formula	symmetry	case	functional	remark	result
YGa6 on SiGe(110)	-	-	ML-r²SCAN with HSE06 band edges	this method failed a lab check	electron barrier 0.7 eV
MoO2	P42/mnm	(110) surface	an ML model of the study of adsorption in HSE06 (starting from r²SCAN's structures)	-	adsorption energy of H2O by HSE06 -1.3 eV